Estimated by a model fitted to DFT

estimated r2SCAN gives Ba migration by the vacancy mechanism in HfO2 (Pca21) (polar orthorhombic, on Hf's site, paired with a vacancy of Hf, charge -6) a migration barrier of 2.88 eV.
ML-estimated r2SCAN predicts that titanium-vacancy-assisted migration of titanium-site carbon in hexagonal titanium (P63/mmc) (hcp) has a migration barrier of 1.53 eV.